Cu2Ge(001) surface (P4/nmm, no. 129) was studied in ML-r²SCAN, where its r²SCAN adsorption energy of CO equals -0.56 eV.
Within ML-RPBE, InRh2Gd2(221) surface (P4/mbm, no. 127) is found to have a DFT-RPBE adsorption energy E_ads of H of -0.44 eV.
Within ML-RPBE, IrThSb3(010) surface (Pbcm, no. 57) is found to have a DFT-RPBE adsorption energy E_ads of O of -1.01 eV.
Within an ML model of the study of adsorption in HSE06 (starting from r²SCAN+rVV10's structures), the (001) surface of Ba3FeSb3 (Cmce) is found to have a HSE06 adsorption energy of S of -1.10 eV.